Surrogate-model predictions

Task: estimate the estimated DFT-HSE06 result for diffusion of interstitial W in tetragonal SnO (doubly positive).
Answer: migration barrier 1.31 eV

Q: What does ML-estimated DFT-r2SCAN give for vacancy-mediated N diffusion on the O sublattice in rutile GeO2 (singly negative)?
A: The migration barrier is 3.71 eV.

Q: What does estimated DFT-r2SCAN give for vacancy-mediated Ba diffusion on the C sublattice in 3C-SiC (doubly positive)?
A: The migration barrier is 5.78 eV.

Q: What does ML-estimated DFT-HSE06 give for diffusion of interstitial P in tetragonal SrTiO3 (singly negative)?
A: The migration barrier is 1.2 eV.

Task: estimate the surrogate DFT-r2SCAN result for diffusion of interstitial As in tetragonal ZrO2 (singly positive).
Answer: migration barrier 1.45 eV

Task: estimate the estimated DFT-r2SCAN result for diffusion of interstitial Ge in bulk 2H-WSe2 (doubly negative).
Answer: migration barrier 1.29 eV

Task: estimate the ML-estimated DFT-r2SCAN result for diffusion of interstitial Ru in bixbyite In2O3 (triply positive).
Answer: migration barrier 1.8 eV

Task: estimate the ML-DFT-r2SCAN result for diffusion of interstitial Be in bulk 2H-WS2 (net charge 0).
Answer: migration barrier 0.91 eV

Task: estimate the ML-DFT-HSE06 result for diffusion of interstitial Si in wurtzite AlN (doubly positive).
Answer: migration barrier 1.38 eV

Q: What does surrogate DFT-r2SCAN give for vacancy-mediated La diffusion on the Mg sublattice in rock-salt MgO (singly negative)?
A: The migration barrier is 3.05 eV.

Task: estimate the ML-DFT-r2SCAN result for H migration by the interstitial mechanism in LaAlO3 (R-3c) (rhombohedral, charge +1).
Answer: migration barrier 0.48 eV

Q: What does estimated DFT-r2SCAN give for Sn migration by the interstitial mechanism in YOF (R-3m) (rhombohedral, charge +4)?
A: The migration barrier is 2.73 eV.

Q: What does ML-DFT-r2SCAN give for diffusion of interstitial P in zinc-blende ZnTe (triply positive)?
A: The migration barrier is 0.91 eV.

Q: What does ML-estimated DFT-r2SCAN give for diffusion of interstitial Pd in cuprite Cu2O (singly positive)?
A: The migration barrier is 0.61 eV.

Task: estimate the ML-estimated DFT-r2SCAN result for Cu migration by the interstitial mechanism in Si2N2O (Cmc21) (orthorhombic, charge -1).
Answer: migration barrier 0.44 eV

Q: What does surrogate DFT-r2SCAN give for diffusion of interstitial Ru in zinc-blende CdTe (singly positive)?
A: The migration barrier is 0.66 eV.

Q: What does ML-estimated DFT-r2SCAN give for vacancy-mediated Cl diffusion on the Ta sublattice in WC-type TaN?
A: The migration barrier is 3.76 eV.

Q: What does surrogate DFT-HSE06 give for S migration by the interstitial mechanism in Al2O3 (R-3c) (corundum, charge 0)?
A: The migration barrier is 1.47 eV.

Task: estimate the estimated DFT-r2SCAN result for diffusion of interstitial Cu in wurtzite ZnO (doubly positive).
Answer: migration barrier 0.53 eV

Q: What does estimated DFT-r2SCAN give for Mo migration by the interstitial mechanism in BeO (P63mc) (wurtzite, charge +2)?
A: The migration barrier is 1.96 eV.

Q: What does ML-predicted DFT-r2SCAN give for diffusion of interstitial I in rutile SnO2 (singly positive)?
A: The migration barrier is 0.63 eV.

Task: estimate the estimated DFT-r2SCAN result for H migration by the vacancy mechanism in C (Fd-3m) (diamond-cubic, on C's site, paired with a vacancy of C, charge +1).
Answer: migration barrier 3.44 eV

Q: What does estimated DFT-r2SCAN give for Se migration by the interstitial mechanism in SiO2 (P3221) (α-quartz, charge 0)?
A: The migration barrier is 0.73 eV.

Q: What does ML-predicted DFT-r2SCAN give for S migration by the vacancy mechanism in TiSi2 (Fddd) (C54, on Ti's site, paired with a vacancy of Ti)?
A: The migration barrier is 3.79 eV.